Machine-learning estimates, not calculations

Fm-3m ThSe(100) on Fd-3m ZrMo2(100) / estimated r2SCAN+rVV10 / work of separation 2.42 J/m²
Pnma FeB(001) on Fm-3m TiC(100) / estimated r2SCAN+rVV10 / work of separation 3.01 J/m²
MnO(100) (Fm-3m) covered by RuSi(110) (P2_13) / estimated r2SCAN+rVV10 / work of separation 1.57 J/m²
YAlO3(001) (Pnma) covered by TaN(100) (Fm-3m) / estimated r2SCAN+rVV10 (remark: this method failed a lab check: work of separation) / work of separation 1.48 J/m²
HfH2(101) (I4/mmm) covered by Ag(100) (Fm-3m) / estimated r2SCAN+rVV10 / work of separation 2.04 J/m²
Co2FeSi(110) (Fm-3m) covered by FePt(101) (P4/mmm) / estimated r2SCAN+rVV10 / work of separation 4.29 J/m²
Cu2GeS3(010) (Cc) covered by Ir2Si(010) (Pnma) / estimated r2SCAN+rVV10 (remark: this method failed a lab check: work of separation) / work of separation 1.97 J/m²
Ag(111) on BaSO4(100) (baryte structure) / estimated r2SCAN+rVV10 (remark: this method failed a lab check: a work of adhesion's change between two substrates) / work of separation 0.42 J/m²
ZnTiO3(0001) (R-3) covered by Ni2In3(10-10) (P-3m1) / estimated r2SCAN+rVV10 (remark: this method failed a lab check: work of separation) / work of separation 1.44 J/m²
BaMoO3(110) (Pm-3m) covered by Pt2Si(100) (I4/mmm) / estimated r2SCAN+rVV10 / work of separation 1.45 J/m²
Pm-3m TaIr3(110) on R-3 MgTiO3(01-12) / estimated r2SCAN+rVV10 (remark: this method failed a lab check: work of separation) / work of separation 2.18 J/m²
Sr2Ge(001) (Pnma) covered by Mo2N(001) (I4_1/amd) / estimated r2SCAN+rVV10 (remark: this method failed a lab check: work of separation) / work of separation 1.57 J/m²